Approximate values from a learned model:

ML-r2SCAN, quasi-harmonic to first order predicts that Sc2Cr2C3 (C2/m) has a r2SCAN-calculated average linear thermal expansivity at room temperature of 6.3 ×10⁻⁶ K⁻¹.

ML-r2SCAN, quasi-harmonic to first order gives BeCo31As32 (P-43m) a r2SCAN-calculated average linear thermal expansivity at room temperature of 8.5 ×10⁻⁶ K⁻¹.

ML-r2SCAN, quasi-harmonic to first order gives LaGa2Si2 (I4/mmm) a r2SCAN-calculated average linear thermal expansivity at room temperature of 16.0 ×10⁻⁶ K⁻¹.

ML-r2SCAN, quasi-harmonic to first order gives Gd16GePt7 (Pnma) a r2SCAN-calculated average linear thermal expansivity at room temperature of 11.3 ×10⁻⁶ K⁻¹.

ML-DFT (r2SCAN) gives CoRuN2 (P4212) an average linear thermal expansion coefficient at room temperature of 4.6 ×10⁻⁶ K⁻¹.

ML-r2SCAN, quasi-harmonic to first order predicts that MnCrGa2FeMo (R-3m) has a r2SCAN-calculated average linear thermal expansivity at room temperature of 13.0 ×10⁻⁶ K⁻¹.

ML-DFT (r2SCAN) predicts that Tl2WO4 (P-3m1) has an average linear thermal expansion coefficient at room temperature of 19.4 ×10⁻⁶ K⁻¹.

ML-r2SCAN, quasi-harmonic to first order gives Nb4SnC2Se (P-6m2) a r2SCAN-calculated average linear thermal expansivity at room temperature of 7.9 ×10⁻⁶ K⁻¹.

ML-r2SCAN, quasi-harmonic to first order gives Ti4ZrCo5 (R-3m) a r2SCAN-calculated average linear thermal expansivity at room temperature of 7.7 ×10⁻⁶ K⁻¹.

ML-DFT (r2SCAN) predicts that BiAlO3 (R3c) has an average linear thermal expansion coefficient at room temperature of 8.7 ×10⁻⁶ K⁻¹.

ML-DFT (r2SCAN) gives CdNb2O6 (P42/mnm) an average linear thermal expansion coefficient at room temperature of 6.2 ×10⁻⁶ K⁻¹.

ML-DFT (r2SCAN) predicts that Ti6FeRu5 (Immm) has an average linear thermal expansion coefficient at room temperature of 6.6 ×10⁻⁶ K⁻¹.

ML-DFT (r2SCAN) predicts that CaGa3Al4 (P4/mmm) has an average linear thermal expansion coefficient at room temperature of 15.8 ×10⁻⁶ K⁻¹.

ML-r2SCAN, quasi-harmonic to first order predicts that In3Al3O8 (Cm) has a r2SCAN-calculated average linear thermal expansivity at room temperature of 5.1 ×10⁻⁶ K⁻¹.

ML-r2SCAN+rVV10, quasi-harmonic to first order predicts that SeS2 (Pm-3m) has a r2SCAN-calculated average linear thermal expansivity at room temperature of 22.8 ×10⁻⁶ K⁻¹.

ML-r2SCAN, quasi-harmonic to first order predicts that ZrTi19NbCN20 (P4/nmm) has a r2SCAN-calculated average linear thermal expansivity at room temperature of 7.7 ×10⁻⁶ K⁻¹.

ML-r2SCAN, quasi-harmonic to first order gives SrYGaO4 (Pnma) a r2SCAN-calculated average linear thermal expansivity at room temperature of 6.8 ×10⁻⁶ K⁻¹.

ML-r2SCAN+U predicts that TiTaO4 (I41md) has an average linear thermal expansion coefficient at room temperature of 3.5 ×10⁻⁶ K⁻¹.

ML-r2SCAN, quasi-harmonic to first order predicts that KTlHgSnTe4 (I222) has a r2SCAN-calculated average linear thermal expansivity at room temperature of 24.2 ×10⁻⁶ K⁻¹.

ML-r2SCAN, quasi-harmonic to first order predicts that Y4Co3In16 (P4/mmm) has a r2SCAN-calculated average linear thermal expansivity at room temperature of 14.6 ×10⁻⁶ K⁻¹.

ML-r2SCAN, quasi-harmonic to first order gives Fr2HgCdF6 (Fm-3m) a r2SCAN-calculated average linear thermal expansivity at room temperature of 13.6 ×10⁻⁶ K⁻¹.

ML-r2SCAN+rVV10 gives N (R-3m) an average linear thermal expansion coefficient at room temperature of 32.5 ×10⁻⁶ K⁻¹.

ML-DFT (r2SCAN) predicts that GeSn (F-43m) has an average linear thermal expansion coefficient at room temperature of 6.2 ×10⁻⁶ K⁻¹.

ML-r2SCAN+U predicts that RbEuP4O12 (P-6m2) has an average linear thermal expansion coefficient at room temperature of 8.0 ×10⁻⁶ K⁻¹.

ML-r2SCAN, quasi-harmonic to first order predicts that CuGe53 (F-43m) has a r2SCAN-calculated average linear thermal expansivity at room temperature of 6.9 ×10⁻⁶ K⁻¹.

ML-r2SCAN, quasi-harmonic to first order predicts that FeCoS2 (Pmc21) has a r2SCAN-calculated average linear thermal expansivity at room temperature of 8.7 ×10⁻⁶ K⁻¹.

ML-r2SCAN, quasi-harmonic to first order predicts that Cs2Ca4Mg6TeF24 (P4/n) has a r2SCAN-calculated average linear thermal expansivity at room temperature of 18.9 ×10⁻⁶ K⁻¹.

ML-DFT (r2SCAN) gives V6SiGe (Cmcm) an average linear thermal expansion coefficient at room temperature of 7.9 ×10⁻⁶ K⁻¹.

ML-r2SCAN, quasi-harmonic to first order gives Sr6In4Fe3As4Au3 (P41) a r2SCAN-calculated average linear thermal expansivity at room temperature of 15.9 ×10⁻⁶ K⁻¹.

ML-r2SCAN, quasi-harmonic to first order predicts that MgB4Se2S6 (P3m1) has a r2SCAN-calculated average linear thermal expansivity at room temperature of 9.0 ×10⁻⁶ K⁻¹.

ML-DFT (r2SCAN) predicts that Co3Si3IrRh11 (I4/mmm) has an average linear thermal expansion coefficient at room temperature of 9.2 ×10⁻⁶ K⁻¹.

ML-r2SCAN, quasi-harmonic to first order predicts that TbB3S6 (Pbcn) has a r2SCAN-calculated average linear thermal expansivity at room temperature of 9.3 ×10⁻⁶ K⁻¹.